Approximate values from a learned model for possibly hypothetical materials:

When a-Al$_{0.8}$B$_{0.2}$O$_{0.6}$N$_{0.6}$ in contact with SiGe is calculated with ML-r2SCAN with hybrid band edges (remark: a learned potential made the glass; this method failed a lab check), the band offset CBM(insulator) − CBM(semiconductor) is 1.89 eV.

We ran ML-r2SCAN with hybrid band edges on a-Be$_{0.8}$Ta$_{0.2}$O$_{1.11}$N$_{0.12}$ in contact with ML WSe$_2$ (remark: a learned potential made the glass; this method failed a lab check) and found that its band offset CBM(insulator) − CBM(semiconductor) is 1.63 eV.

When a-Ba$_{0.7}$Zn$_{0.3}$O in contact with ML WS$_2$ is calculated with ML-r2SCAN with hybrid band edges (remark: a learned potential made the glass; this method failed a lab check), the band offset CBM(insulator) − CBM(semiconductor) is 2.60 eV.

We ran ML-r2SCAN with hybrid band edges on a-Hf$_{0.8}$Mg$_{0.2}$O$_{1.8}$ in contact with 4H-SiC (remark: a learned potential made the glass; this method failed a lab check) and found that its band offset CBM(insulator) − CBM(semiconductor) is 0.90 eV.

When amorphous B0.6Ba0.4O1.11N0.12 on Si is calculated with ML-r2SCAN with hybrid band edges (remark: a learned potential made the glass; this method failed a lab check), the band offset CBM(insulator) − CBM(semiconductor) is 1.81 eV.

We ran ML-r2SCAN with hybrid band edges on a-Sr$_{0.6}$As$_{0.4}$O$_{1.6}$ in contact with 4H-SiC (remark: a learned potential made the glass; this method failed a lab check) and found that its band offset CBM(insulator) − CBM(semiconductor) is 0.15 eV.

When a-Hf$_{0.8}$Al$_{0.2}$S$_{1.9}$ in contact with GaN is calculated with ML-r2SCAN with hybrid band edges (remark: a learned potential made the glass; this method failed a lab check), the band offset CBM(insulator) − CBM(semiconductor) is 1.06 eV.

We ran ML-r2SCAN with hybrid band edges on a-Ge$_{0.9}$Al$_{0.1}$O$_{1.95}$ in contact with InGaP$_2$ (remark: a learned potential made the glass; this method failed a lab check) and found that its band offset CBM(insulator) − CBM(semiconductor) is 1.07 eV.

When a-Ta$_{0.9}$Ge$_{0.1}$O$_{2.45}$ in contact with ML MoS$_2$ is calculated with ML-r2SCAN with hybrid band edges (remark: a learned potential made the glass; this method failed a lab check), the band offset CBM(insulator) − CBM(semiconductor) is 1.13 eV.

We ran ML-r2SCAN with hybrid band edges on a-Ca$_{0.6}$Zr$_{0.4}$O$_{1.02}$N$_{0.25}$ in contact with 4H-SiC (remark: a learned potential made the glass; this method failed a lab check) and found that its band offset CBM(insulator) − CBM(semiconductor) is -0.19 eV.

We ran ML-r2SCAN with hybrid band edges on a-In$_{0.7}$Y$_{0.3}$O$_{1.5}$ in contact with GaN (remark: a learned potential made the glass; this method failed a lab check) and found that its band offset CBM(insulator) − CBM(semiconductor) is -1.07 eV.

When a-Ta$_2$Zr$_2$O$_9$ in contact with GaN is calculated with ML-r2SCAN with hybrid band edges (remark: a learned potential made the glass; this method failed a lab check), the band offset CBM(insulator) − CBM(semiconductor) is 1.32 eV.

We ran ML-r2SCAN with hybrid band edges on amorphous Lu0.6B0.4O1.5 on 4H-SiC (remark: a learned potential made the glass; this method failed a lab check) and found that its band offset CBM(insulator) − CBM(semiconductor) is 1.09 eV.

We ran ML-r2SCAN with hybrid band edges on amorphous Ta2O5 on monolayer WS2 (remark: a learned potential made the glass; this method failed a lab check) and found that its band offset CBM(insulator) − CBM(semiconductor) is 0.65 eV.

When a-B$_{0.6}$Hf$_{0.4}$O$_{1.7}$ in contact with SiGe$_3$ is calculated with ML-r2SCAN with hybrid band edges (remark: a learned potential made the glass; this method failed a lab check), the band offset CBM(insulator) − CBM(semiconductor) is 3.09 eV.

We ran ML-r2SCAN with hybrid band edges on a-B$_{0.8}$Hf$_{0.2}$O$_{1.6}$ in contact with GaN (remark: a learned potential made the glass; this method failed a lab check) and found that its band offset CBM(insulator) − CBM(semiconductor) is 3.85 eV.

When a-Nb$_{0.8}$Sn$_{0.2}$O$_{2.4}$ in contact with ML WSe$_2$ is calculated with ML-r2SCAN with hybrid band edges (remark: a learned potential made the glass; this method failed a lab check), the band offset CBM(insulator) − CBM(semiconductor) is -0.45 eV.

We ran ML-r2SCAN with hybrid band edges on a-Tm$_{0.6}$Zr$_{0.4}$O$_{1.7}$ in contact with 4H-SiC (remark: a learned potential made the glass; this method failed a lab check; 4f levels left out) and found that its band offset CBM(insulator) − CBM(semiconductor) is 0.32 eV.

When amorphous Ti0.7Ta0.3O2.15 on Si is calculated with ML-r2SCAN with hybrid band edges (remark: a learned potential made the glass; this method failed a lab check), the band offset CBM(insulator) − CBM(semiconductor) is 0.24 eV.

We ran ML-r2SCAN with hybrid band edges on a-Ge$_{0.6}$Hf$_{0.4}$O$_{1.22}$N$_{0.52}$ in contact with ML MoS$_2$ (remark: a learned potential made the glass; this method failed a lab check) and found that its band offset CBM(insulator) − CBM(semiconductor) is 1.25 eV.

When a-Si$_{0.7}$Ta$_{0.3}$O$_{2.15}$ in contact with Ge is calculated with ML-r2SCAN with hybrid band edges (remark: a learned potential made the glass; this method failed a lab check), the band offset CBM(insulator) − CBM(semiconductor) is 2.78 eV.

We ran ML-r2SCAN with hybrid band edges on amorphous Hf0.7Pr0.3O1.85 on GaN (remark: a learned potential made the glass; this method failed a lab check; 4f levels left out) and found that its band offset CBM(insulator) − CBM(semiconductor) is 1.80 eV.

When a-Si$_{0.8}$Tm$_{0.2}$O$_{1.9}$ in contact with GaAs is calculated with ML-r2SCAN with hybrid band edges (remark: a learned potential made the glass; this method failed a lab check; 4f levels left out), the band offset CBM(insulator) − CBM(semiconductor) is 3.40 eV.

We ran ML-r2SCAN with hybrid band edges on a-Zr$_{0.6}$P$_{0.4}$O$_{1.8}$ in contact with GaN (remark: a learned potential made the glass; this method failed a lab check) and found that its band offset CBM(insulator) − CBM(semiconductor) is 2.41 eV.

When a-Zr$_{0.8}$Zn$_{0.2}$O$_{1.8}$ in contact with 4H-SiC is calculated with ML-r2SCAN with hybrid band edges (remark: a learned potential made the glass; this method failed a lab check), the band offset CBM(insulator) − CBM(semiconductor) is 0.34 eV.

We ran ML-r2SCAN with hybrid band edges on amorphous Ta0.9In0.1O2.4 on monolayer MoS2 (remark: a learned potential made the glass; this method failed a lab check) and found that its band offset CBM(insulator) − CBM(semiconductor) is 1.12 eV.

We ran ML-r2SCAN with hybrid band edges on a-Ti$_{0.6}$Be$_{0.4}$O$_{1.37}$N$_{0.15}$ in contact with GaN (remark: a learned potential made the glass; this method failed a lab check) and found that its band offset CBM(insulator) − CBM(semiconductor) is 0.62 eV.

We ran ML-r2SCAN with hybrid band edges on amorphous Ti1O1.45N0.36 on InGaAs2 (remark: a learned potential made the glass; this method failed a lab check) and found that its band offset CBM(insulator) − CBM(semiconductor) is 1.12 eV.

When a-Zn$_{0.9}$Si$_{0.1}$O$_{1.1}$ in contact with GaN is calculated with ML-r2SCAN with hybrid band edges (remark: a learned potential made the glass; this method failed a lab check), the band offset CBM(insulator) − CBM(semiconductor) is -0.13 eV.

We ran ML-r2SCAN with hybrid band edges on a-Al$_{0.6}$Mg$_{0.4}$O$_{0.95}$N$_{0.24}$ in contact with 3C-SiC (remark: a learned potential made the glass; this method failed a lab check) and found that its band offset CBM(insulator) − CBM(semiconductor) is 2.31 eV.

When a-Sc$_{0.7}$Nd$_{0.3}$O$_{1.5}$ in contact with 4H-SiC is calculated with ML-r2SCAN with hybrid band edges (remark: a learned potential made the glass; this method failed a lab check; 4f levels left out), the band offset CBM(insulator) − CBM(semiconductor) is 0.36 eV.

When a-Zr$_{0.7}$Mg$_{0.3}$O$_{1.7}$ in contact with ML MoS$_2$ is calculated with ML-r2SCAN with hybrid band edges (remark: a learned potential made the glass; this method failed a lab check), the band offset CBM(insulator) − CBM(semiconductor) is 2.46 eV.